{"compound": "Ru2NdSr3O9", "space_group": "P6_3/mmc", "system": "neutral vacancy on the ruthenium sublattice, Ru-rich", "method": "ML-DFT (r2SCAN)", "E_form [eV]": 4.94}
{"compound": "AuCl3", "space_group": "P2_1/c", "system": "neutral vacancy on the chlorine sublattice, Cl-rich", "method": "ML-r2SCAN+rVV10", "E_form [eV]": 1.42}
{"compound": "AuNb3Ba6", "space_group": "P2_1/m", "system": "neutral vacancy on the gold sublattice, Au-rich", "method": "ML-DFT (r2SCAN)", "E_form [eV]": 1.77}
{"compound": "Sc2SbS", "space_group": "Pnma", "system": "neutral S vacancy, S-rich", "method": "ML-DFT (r2SCAN)", "E_form [eV]": 4.85}
{"compound": "Pb2In(PO4)(P2O7)", "space_group": "P21/c", "system": "neutral Pb vacancy, Pb-rich", "method": "ML-DFT (r2SCAN)", "E_form [eV]": 6.79}
{"compound": "CuBaGe", "space_group": "P6_3/mmc", "system": "neutral vacancy on the barium sublattice, Ba-rich", "method": "ML-DFT (r2SCAN)", "E_form [eV]": 3.31}
{"compound": "ZnMn2O4", "space_group": "I41/a", "system": "neutral Mn vacancy, Mn-rich", "method": "ML-r2SCAN+U", "E_form [eV]": 5.46}
{"compound": "ScCuRaS3", "space_group": "Cmcm", "system": "neutral vacancy on the sulfur sublattice, S-rich", "method": "ML-DFT (r2SCAN)", "E_form [eV]": 3.77}
{"compound": "Bi3Pd2Se", "space_group": "P-3m1", "system": "neutral vacancy on the palladium sublattice, Pd-rich", "method": "ML-r2SCAN+rVV10", "E_form [eV]": 1.15}
{"compound": "CdY2S4", "space_group": "I-4m2", "system": "neutral vacancy on the sulfur sublattice, S-rich", "method": "ML-DFT (r2SCAN)", "E_form [eV]": 3.13}
{"compound": "PtZnF6", "space_group": "P-1", "system": "neutral vacancy on the platinum sublattice, Pt-rich", "method": "ML-DFT (r2SCAN)", "E_form [eV]": 9.16}
{"compound": "Zn2SiO4", "space_group": "Fd-3m", "system": "neutral vacancy on the oxygen sublattice, O-rich", "method": "ML-r2SCAN+U", "E_form [eV]": 5.55}
{"compound": "CeZrN2Te", "space_group": "P21/m", "system": "neutral N vacancy, N-rich", "method": "ML-DFT (r2SCAN)", "E_form [eV]": 2.37}
{"compound": "Ga2Ca3Si3O12 garnet", "system": "neutral vacancy on the oxygen sublattice, O-rich", "method": "ML-DFT (r2SCAN)", "E_form [eV]": 6.14}
{"compound": "Sr2MgPd2Al", "space_group": "Ibam", "system": "neutral Sr vacancy, Sr-rich", "method": "ML-DFT (r2SCAN)", "E_form [eV]": 1.89}
{"compound": "Ru2VTi3", "space_group": "P4/mmm", "system": "neutral vacancy on the vanadium sublattice, V-rich", "method": "ML-DFT (r2SCAN)", "E_form [eV]": 1.92}
{"compound": "MgGa5N6", "space_group": "P31m", "system": "neutral N vacancy, N-rich", "method": "ML-DFT (r2SCAN)", "E_form [eV]": 0.12}
{"compound": "NaFeS2", "space_group": "I4/mmm", "system": "neutral S vacancy, S-rich", "method": "ML-DFT (r2SCAN)", "E_form [eV]": 2.33}
{"compound": "Al5Ag5Sc2", "space_group": "I4mm", "system": "neutral vacancy on the aluminum sublattice, Al-rich", "method": "ML-DFT (r2SCAN)", "E_form [eV]": 1.04}
{"compound": "Al4Ag8Pr", "space_group": "I4/mmm", "system": "neutral vacancy on the aluminum sublattice, Al-rich", "method": "ML-DFT (r2SCAN)", "E_form [eV]": 1.36}
{"compound": "BeAg2SiS4", "space_group": "I-4", "system": "neutral vacancy on the silver sublattice, Ag-rich", "method": "ML-DFT (r2SCAN)", "E_form [eV]": 1.09}
{"compound": "AuNi3", "space_group": "P4_2/n", "system": "neutral vacancy on the nickel sublattice, Ni-rich", "method": "ML-DFT (r2SCAN)", "E_form [eV]": 0.89}
{"compound": "Ac2SbP", "space_group": "P6_3/mmc", "system": "neutral vacancy on the antimony sublattice, Sb-rich", "method": "ML-DFT (r2SCAN)", "E_form [eV]": 3.08}
{"compound": "Rh2Sn", "space_group": "Pnma", "system": "neutral Rh vacancy, Rh-rich", "method": "ML-DFT (r2SCAN)", "E_form [eV]": 0.64}
{"compound": "Sc2Al", "space_group": "P42/mnm", "system": "neutral Al vacancy, Al-rich", "method": "ML-DFT (r2SCAN)", "E_form [eV]": 2.56}
{"compound": "V4Ga3CuO16", "space_group": "P2/m", "system": "neutral vacancy on the vanadium sublattice, V-rich", "method": "ML-r2SCAN+U", "E_form [eV]": 11.40}
{"compound": "Sr2MgCdAs2O", "space_group": "R3m", "system": "neutral O vacancy, O-rich", "method": "ML-DFT (r2SCAN)", "E_form [eV]": 6.00}
{"compound": "Ga6Ru4Zn", "space_group": "I-42m", "system": "neutral vacancy on the gallium sublattice, Ga-rich", "method": "ML-DFT (r2SCAN)", "E_form [eV]": 2.52}
{"compound": "Hf3Sc2N4", "space_group": "P-3m1", "system": "neutral vacancy on the scandium sublattice, Sc-rich", "method": "ML-DFT (r2SCAN)", "E_form [eV]": 4.14}
{"compound": "Cs5As2Br2", "space_group": "Cmce", "system": "neutral Br vacancy, Br-rich", "method": "ML-r2SCAN+rVV10", "E_form [eV]": 4.10}
{"compound": "Zn8Be4Te9Se3", "space_group": "P1", "system": "neutral vacancy on the tellurium sublattice, Te-rich", "method": "ML-r2SCAN+rVV10", "E_form [eV]": 3.35}
{"compound": "Fe2Pt2Ba", "space_group": "P2_1/c", "system": "neutral vacancy on the barium sublattice, Ba-rich", "method": "ML-DFT (r2SCAN)", "E_form [eV]": 2.92}